According to ML-r2SCAN+U, the neutral V_Fe defect in BaFe2O8P2 (P1) (Fe-rich conditions) has a ΔEf of 2.17 eV.
At the ML-r2SCAN level, the neutral V_Ge defect in GeO3Zn (C2/c) (Ge-rich conditions) shows a ΔEf of 8.58 eV.
At the ML-r2SCAN level, the neutral V_O defect in H4O33P3Ta9Tl2 (I-43m) (O-rich conditions) shows a ΔEf of 1.07 eV.
According to ML-r2SCAN, a neutral N vacancy in La5Sn3N (C2/m) (N-rich) has a ΔEf of 3.21 eV.
At the ML-r2SCAN level, the neutral V_Cu defect in Bi2CuSr6 (P-62m) (Cu-rich conditions) shows a ΔEf of 0.09 eV.
At the ML-r2SCAN+rVV10 level, the neutral V_Te defect in La3SbSc3Te5 (C2/m) (Te-rich conditions) shows a ΔEf of 4.11 eV.
At the ML-r2SCAN+rVV10 level, the neutral V_Zn defect in Ba2OW2Zn2 (P63/mmc) (Zn-rich conditions) shows a ΔEf of 1.52 eV.
At the ML-r2SCAN level, the neutral V_Mo defect in B2Mo5P (I4/mcm) (Mo-rich conditions) shows a ΔEf of 1.06 eV.
At the ML-r2SCAN+U level, the neutral V_F defect in perovskite F3FeNa (F-rich conditions) shows a ΔEf of 5.90 eV.
At the ML-r2SCAN level, the neutral V_Sr defect in AuGe3Sr2 (Fmmm) (Sr-rich conditions) shows a ΔEf of 3.35 eV.
At the ML-r2SCAN+rVV10 level, a neutral Se vacancy in NaYMgTeSe2 (R3m) (Se-rich) shows a ΔEf of 4.75 eV.
At the ML-r2SCAN level, the neutral V_Si defect in Ag2Mg4Si5 (P2/m) (Si-rich conditions) shows a ΔEf of 0.21 eV.
According to ML-r2SCAN, the neutral V_Ho defect in AgHo4Sc5 (P4/mmm) (Ho-rich conditions) has a ΔEf of 1.82 eV.
At the ML-r2SCAN level, a neutral N vacancy in NaSc4N3 (P4/mmm) (N-rich) shows a ΔEf of 4.51 eV.
At the ML-r2SCAN level, the neutral V_O defect in Ba2O10Te3 (P21) (O-rich conditions) shows a ΔEf of 1.45 eV.
At the ML-r2SCAN level, the neutral V_Ba defect in Ba8Ir3Rh2 (C2/m) (Ba-rich conditions) shows a ΔEf of 1.86 eV.